These calculated values have been blurred a little, so none is exact

HfSiO4 [I41/amd], Si on Hf's site next to Si on Hf's site by approximate HSE06 hybrid DFT (remark: some electrons of Si_Hf–Si_Hf(-4) may be the host's own; Si_Hf–Si_Hf(-4) may not be converged) => complex binding energy (Fermi energy at the conduction band edge, energy cost of separating the pair) 0.62 eV
beta-Ga2O3 [C2/m], N on O's site next to Ti on Ga's site by approximate HSE06 hybrid DFT => complex binding energy (N_O¹⁻ + Ti_Ga¹⁺ -> (N_O–Ti_Ga)⁰, energy cost of separating the pair) 0.94 eV